ML estimates for possibly hypothetical materials (not first-principles results)

Within ML-r2SCAN+rVV10, Al(001) on AlF3(10−10) (rhombohedral trifluoride structure) (remark: this method failed a lab check) is found to have an interfacial cleavage energy of 0.19 J/m².
the W-ended WC (0001) (tungsten carbide type)/Hf (0001) interface was studied in ML-r2SCAN+rVV10 (remark: this method failed a lab check), where its interfacial cleavage energy equals 4.78 J/m².
the WO$_{2}$ (100) (tugarinovite type)/Zr (0001) interface was studied in ML-r2SCAN+rVV10 (remark: this method failed a lab check), where its interfacial cleavage energy equals 3.40 J/m².
the WC-ended W$_{2}$C (110) (ζ-Fe2N type)/Ru (0001) interface was studied in ML-r2SCAN+rVV10 (remark: this method failed a lab check), where its interfacial cleavage energy equals 4.96 J/m².
Ni(111) on LiYF4(112) (scheelite structure) was studied in ML-r2SCAN+rVV10 (remark: this method failed a lab check), where its interfacial cleavage energy equals 0.56 J/m².
Within ML-r2SCAN+rVV10, the BaO-ended BaZrO$_{3}$ (001) (cubic perovskite type)/Pb (001) interface (remark: this method failed a lab check) is found to have an interfacial cleavage energy of 0.44 J/m².
Within ML-r2SCAN+rVV10, Y(0001) on LaAlO3(11−20) (rhombohedral perovskite structure) (remark: this method failed a lab check) is found to have an interfacial cleavage energy of 1.95 J/m².
Within ML-r2SCAN+rVV10, Al3Sc(111) on ThO2(110) (fluorite structure) (remark: this method failed a lab check) is found to have an interfacial cleavage energy of 1.14 J/m².